{"formula": "interface between Co(0001) and rock salt-structured KBr(001)", "xc": "ML-r²SCAN+rVV10 with HSE06 band edges", "n-SBH [eV]": 2.26}